Machine-learning estimates, not calculations

formula	method	remark	interfacial work of separation [J/m²]
Im3̄m Ta (110)/C2/m Pt₃Si (111̄) junction	surrogate r2SCAN+rVV10	-	5.19
P4₂/mnm V₈N (110)/Fm3̄m NiO (100) junction	surrogate r2SCAN+rVV10	this method failed a lab check: work of separation	2.48
P4/nmm TaMoN (001)/Pbcn V₂C (010) junction	surrogate r2SCAN+rVV10	-	2.98
R3̄m KBiS₂ (112̄0)/P4̄2₁m AgYTe₂ (100) junction	surrogate r2SCAN+rVV10	-	0.28
P6₃/mmc Ta₂GaC (0001)/I4/mcm CoSn₂ (100) junction	surrogate r2SCAN+rVV10	-	3.18
Fm3̄m NbC (100)/I4/mmm KrF₂ (112) junction	surrogate r2SCAN+rVV10	this method failed a lab check: work of separation	2.79
P2₁3 PtAl (110)/I4̄2d CuInSe₂ (110) junction	surrogate r2SCAN+rVV10	this method failed a lab check: work of separation	1.39
Fm3̄m Pt (111)/C2/m TaTe₂ (201̄) junction	surrogate r2SCAN+rVV10	-	1.58